{"formula": "F₆PdSr₂", "sg": "Cmce, no. 64", "xc": "ML-HSE", "electronic permittivity": 2.3}
{"formula": "Ga₂O₃", "sg": "P6₁, no. 169", "case": "interstitial Ga", "xc": "ML-DD-RSH-CAM", "remark": "further charges may be stable", "transition level above valence band (+1/0) [eV]": 6.4}
{"formula": "(12̄1)-oriented As₄Cl₄F₇I₂K₃O surface", "sg": "P1, no. 1", "xc": "ML-r²SCAN", "surface energy [J/m2]": 0.1}
{"formula": "(101)-oriented K₂C₂O₄·H₂O surface", "sg": "C2/c, no. 15", "xc": "ML-r²SCAN", "ionization potential [eV]": 5.5}
{"formula": "CoAs", "sg": "P63/mmc", "case": "(10-10) surface", "xc": "ML-r2SCAN+rVV10", "work function [eV]": 5.1}
{"formula": "Ti2Ga on GaSb(110)", "xc": "ML-r2SCAN with HSE06 band edges", "remark": "this method failed a lab check", "electron barrier [eV]": 0.3}
{"formula": "Sc2Ga4Te9", "sg": "P-3c1", "case": "(11-20) surface", "xc": "ML-r²SCAN", "ionization potential [eV]": 5.4}
{"formula": "bilayer WLi2Se4", "xc": "ML-r2SCAN+rVV10", "remark": "this method failed a lab check", "work of separation [J/m²]": 0.21}